Surrogate-model predictions

I4/mcm W2B(001) deposited on P63/mmc Nb2GaC(0001)
functional: ML-r2SCAN+rVV10
work of separation: 5.94 J/m²

Be(0001) bonded to ZrO2(100) (polar orthorhombic hafnia type)
functional: ML-r2SCAN+rVV10
remark: this method failed a lab check: a work of adhesion's change between two substrates
work of separation: 1.4 J/m²